Approximate values from a learned model

Task: estimate the ML-DFT (r2SCAN) result for SnNb$_{3}$IrFe$_{3}$Ge (space group P$\bar{6}$).
Answer: reflectance (λ = 550 nm) 54 %

Q: What does ML-r²SCAN shifted to the HSE06 gap give for Hg$_{2}$CuSrF$_{8}$ (space group P$\bar{1}$)?
A: The refractive index at 589 nm for light polarized along c is 1.6.

Task: estimate the ML-DFT (r2SCAN) result for RaBaB$_{4}$O$_{8}$ (space group R$\bar{3}$c).
Answer: ν 0.35

Q: What does ML-r²SCAN shifted to the HSE06 gap give for Ag$_{3}$NdTe$_{3}$ (space group P$\bar{3}$1m)?
A: The long-wavelength index of refraction is 3.1.

Q: What does ML-r²SCAN+U give for Ag$_{6}$TaMnRb$_{2}$ (space group I4/mmm) (T = 300 K)?
A: The C$_{V}$ per unit volume is 1.6 MJ/(m³ K).

Task: estimate the ML-r²SCAN+rVV10 with HSE06 band edges result for Fm-3m PbSe(100) on Cmcm La3TaO7(110).
Answer: electron barrier from La$_{3}$TaO$_{7}$ into PbSe -2.5 eV

Task: estimate the ML-r²SCAN and r²SCAN+rVV10 result for CuK$_{2}$P (space group Cmcm).
Answer: electronic polarizability 15 Å³ per formula unit

Task: estimate the ML-r²SCAN+rVV10 result for In$_{4}$CdP$_{4}$S (space group R3m) (T = 300 K).
Answer: κ-weighted median phonon relaxation time 94 ps

Q: What does ML-r²SCAN+U give for Ni2Mn3O8 (space group Pmn21)?
A: The m*$_{h}$,∥c is 6 m0.

Q: What does ML-DFT (r2SCAN) give for TbPd2Au2 (space group C2/m)?
A: The B/G is 3.5.

Q: What does ML-DFT (r2SCAN) give for Zr$_{2}$TaSc (space group Pmma)?
A: The product of resistivity and electron mean free path along the most favourable axis is 10 ×10⁻¹⁶ Ω m².

Task: estimate the ML-r²SCAN shifted to the HSE06 gap result for Dy$_{2}$Ge$_{2}$O$_{7}$ (dysprosium pyrogermanate) (space group P$\bar{1}$).
Answer: direct absorption edge (α = 1 μm⁻¹) 5.7 eV